Approximate values: calculated results with some random noise added.

Approximate DFT-r2SCAN migration barrier E_m in the [0 1 0] direction for Cl interstitial migration in θ-alumina (singly negative): about 0.47 eV.
For substitutional As on Ge site 5 (3 Ti, 2 Ge and 1 Si neighbors) in the amorphous Ti0.33(Si,Ge)0.67 contact film on Si0.5Ge0.5 (sample 4), we find the approximate r2SCAN (VASP, relaxed) electron barrier height shift to be about -0.06 eV.
Using approximate HSE06 + SOC, we find that the CBM of Hg0.0625Zn0.9375Se0.875Te0.125 relative to In0.625Al0.375P for the interface of InxAl1−xP (x = 0.625) with Hg0.0625Zn0.9375Se0.875Te0.125 grown on Ge(110) (remark: this method failed a lab check: barrier for electrons) is about -0.44 eV.
Based on approximate DFT-r2SCAN, the E_bind (energy released on pairing) for As_{Ge}• + H_{i}′ -> (As_{Ge}-H_{i})× for As_{Ge}-H_{i} in diamond-cubic germanium is estimated at about 1.04 eV.
With exchange and correlation described by approximate DFT-r2SCAN, the ΔE_m for 3D migration for Hf interstitial migration in zinc-blende indium phosphide (doubly positive) is about 0.6 eV.
We consider Bi_{Ge}-P_{Ge} in diamond-cubic germanium (Fd-3m), for which the approximate DFT-r2SCAN minimum energy found with respect to the nearest pair for charge +2 and defect–defect distance 5.68 Å is -0.16 eV.
Note on a V/a-HfSiO4 stack (remark: a learned potential made the glass): work of adhesion W_ad for rigid separation with approximate DFT-r2SCAN is 2.41 J/m^2.
Applied to Al_{Ga}-Ti_{Ga} in β-gallium oxide, approximate PBE0 gives the E_bind (energy released on pairing) for Al_{Ga}× + Ti_{Ga}• -> (Al_{Ga}-Ti_{Ga})• as about 0.19 eV.
Our approximate DFT-HSE06 estimate of the E_bind (energy released on pairing) for neutral defects for Y_{Ca}-V_{F} in calcium fluoride (CaF2) (Fm-3m) is 0.9 eV.
Entry for the B–vacancy pair moving on the C sublattice in 4H-silicon carbide (singly negative): approximate DFT-r2SCAN 2D migration barrier in the (0 0 1) plane = 4.1 eV.
In the approximate r2SCAN+rVV10 with HSE06 band edges description of I4/mcm Mo5Si3(101) on R-3 ZnPdF6(01-12) (remark: this method failed a lab check: a barrier's change between two metals on one substrate), the electron barrier height is about 0.3 eV.
Here the VBM of YOF relative to ScAl3N4 for R-3m YOF(0001) on Cm ScAl3N4(010) [wurtzite (11-20)] is given by approximate r2SCAN+rVV10 with HSE06 band edges as about -2.48 eV.
What does approximate PBE0 give for the E_bind (energy released on pairing) for Al_{Hf}× + Sr_{Hf}× -> (Al_{Hf}-Sr_{Hf})× of Al_{Hf}-Sr_{Hf} in ferroelectric orthorhombic hafnium oxide (remark: the host may rearrange around Al_Hf–Sr_Hf(0))? about 1.0 eV.
Applied to Ga_{Al}-Ti_{Al} in sapphire (alumina), approximate DFT-HSE06 gives the E_bind (energy released on pairing) for Ga_{Al}× + Ti_{Al}′ -> (Ga_{Al}-Ti_{Al})′ as -0.07 eV.
With exchange and correlation described by approximate DFT-HSE06, the E_bind (energy released on pairing) for E_F at midgap for As_{N}-V_{N} in wurtzite gallium nitride is 0.5 eV.
For As for Si in the film (site 3, with 3 Y and 3 Si as neighbours) at a contact of amorphous Y0.33Si0.67 on Si, sample 4, the approximate r2SCAN (Ansatz, on VASP's structure) segregation energy relative to the bulk is -1.5 eV.
Within approximate PBE0, the E_bind (energy released on pairing) for F_{O}• + Nb_{Hf}• -> (F_{O}-Nb_{Hf})•• for F on O's site next to Nb on Hf's site in monoclinic HfO2 (P21/c) comes to about -0.5 eV.
